We used a machine-learned model to estimate what the named method would give for every value below; these are not calculations or measurements. Some random noise has been added.

The predicted work of separation (relaxed separated slabs minus the joined interface, per unit area, with the impurity on its preferred side) for Au(111) on B-type pentoxide-type Nb2O5(111) with Cl at an areal density of 7.9 nm^-2 trapped beneath the film (remark: not checked against measurements), using ML-predicted r2SCAN, is 0.0 J/m².
For the Y3Ge5 (AlB2 type with ordered vacancies)/Si(111) heterointerface hosting an extra Cr atom between lattice sites (remark: an idealized interface), ML-predicted r2SCAN gives the segregation energy per dopant atom as about -0.5 eV.
Estimated binding energy for a defect pair in 3C-SiC with Fe at an interstitial site next to vanadium at a site normally held by Si (remark: all defects neutral) (ML-predicted HSE06): 1.86 eV.
The ML-predicted HSE06 prediction for the defect binding energy (pair and separate parts all uncharged, positive means bound) of diamond with interstitial Ag sitting right next to a single Nb atom replacing C is 1.9 eV.
Next is silicon with Sn occupying one Si site sitting right next to the Ag_Si substitutional defect, where ML-predicted HSE06 puts the defect binding energy (pair and separate parts all uncharged, positive means bound) at 0.3 eV.
Density functional theory with ML-predicted r2SCAN+rVV10 puts the relaxed interfacial work of separation for an overlayer of CuZn(110) on A-type sesquioxide-type La2O3(0001) with 10.7 C atoms per square nanometre at the buried interface (remark: this method failed a lab check: a work of adhesion's change between two substrates) at about 0.5 J/m2.
With the ML-predicted r2SCAN functional, the segregation energy (best interface site versus semiconductor bulk, negative values favour pile-up) for Zn at a site normally held by Si at the plane of contact between Nb3Ga2 (relaxed from COD 1523839) and Si(110) (remark: an idealized interface) works out to about -1.66 eV.
The energy of segregation (dopant at the optimal interface site minus dopant in the semiconductor) that ML-predicted r2SCAN assigns to an interstitial Ru atom at the interface that Si(110) forms with ZrC (remark: an idealized interface) is about -2.9 eV.
For the nearest-neighbour pair of B substituting for Sn and Ba on the Sn sublattice in rutile SnO2, the ML-predicted HSE06 binding energy (drop in energy from two distant neutral defects to one neutral pair) is about 2.44 eV.
Question: For vanadium at a site normally held by Ge next to vanadium substituting for Ge in SiGe, ordered as zinc blende (the real alloy is random), what is the pairing energy (isolated neutral defects minus neutral pair, positive if bound) in ML-predicted HSE06? Answer: 0.9 eV.
The value we adopt for the ML-predicted HSE06 pair binding energy (energy of the isolated neutral defects minus that of the neutral pair) of SiGe, ordered as zinc blende (the real alloy is random) containing Ag occupying one Ge site and the Zr-on-Si substitution as nearest neighbours is about 1.45 eV.
The entry for the Zn(0001)-on-B-ended W2B(001) (CuAl2 structure) interface carrying 7.6e14 N atoms per square centimetre (remark: this method has passed no lab check, and failed one on pairs that react) records the ML-predicted r2SCAN+rVV10 relaxed film-substrate work of separation as 1.4 J/m2.
For reference, the ML-predicted HSE06 binding energy (cost of moving the two defects far apart, all species neutral) for Ti substituting for W adjacent to a vacancy on the Se sublattice in bulk 2H-WSe2 is 0.56 eV.
The predicted energy of segregation (dopant at the optimal interface site minus dopant in the semiconductor) for an interface between amorphous Tb2O3 and Si(001) containing interstitial O (remark: an idealized interface; a learned potential made the glass), using ML-predicted r2SCAN, is -1.4 eV.
For the incremental binding energy (separate cluster and interstitial minus the combined complex, all neutral) of a vacancy whose nearest neighbours include two Mg in germanium with an interstitial Cu atom attached, ML-predicted HSE06 yields 1.86 eV.
Based on ML-predicted HSE06, the pair binding energy (energy of the isolated neutral defects minus that of the neutral pair) for a pair of adjacent defects in La2O3 (P-3m1) comprising interstitial Ni and the Se-on-O substitution is estimated at 0.1 eV.
Turning to the nearest-neighbour configuration of one P atom in place of a host Al atom and the Al vacancy in Al2O3 (R-3c), the ML-predicted HSE06 association energy (energy released on pairing, with all species neutral) amounts to 8.13 eV.
At the ML-predicted HSE06 level, the binding energy (cost of moving the two defects far apart, all species neutral) for a pair of adjacent defects in Ga2O3 (C2/m) comprising one N atom in place of a host O atom and an extra Fe atom between lattice sites is about 3.0 eV.
